crystal  symmetry  functional  result
Zn6IrRu8Pt  R3m  ML-DFT (r2SCAN)  bulk modulus B 231 GPa
(3 1 -1)-oriented Nb2Mo2Ru3 surface  C2/m, no. 12  ML-DFT (r2SCAN)  energy of carbon adsorption with the regularized-restored SCAN (r²SCAN) functional 1.1 eV
(1 0 0)-oriented Zr16TcGe14 surface  Immm, no. 71  ML-DFT-PBEsol  work function Φ 4.1 eV
Y3Sc2Mg3  Immm, no. 71  ML-DFT (r2SCAN)  bulk modulus B 45 GPa